Surrogate-model predictions

1. film of Co2MnGe (100) on lead chloride (100): ML-r²SCAN+rVV10 (remark: this method failed a lab check: work of separation) work of separation 1 J/m²